# Machine-learning estimates for possibly hypothetical materials (not first-principles results)

Within ML-r²SCAN+rVV10 with HSE06 band edges, Pt(001) on BaO(110) (rock salt structure) is found to have an n-SBH of 1.31 eV.

Ta₅Ge₃Si in P6₃/mcm was studied in ML-DFT (r2SCAN), where its shear modulus of elasticity equals 109 GPa.

An isolated Hf impurity in body-centered cubic niobium was studied in ML-DFT (r2SCAN), where its solution energy relative to the elemental solute equals 0.28 eV.

the AlAs₁₋ₓSbₓ (x = 0.5625)/AlAs₁₋ₓPₓ (x = 0.0625) heterojunction (substrate: InP(110)) was studied in ML-HSE06+SOC (remark: this method failed a lab check), where its conduction-band offset (AlAs₀.₉₃₇₅P₀.₀₆₂₅ minus AlAs₀.₄₃₇₅Sb₀.₅₆₂₅) equals -0.12 eV.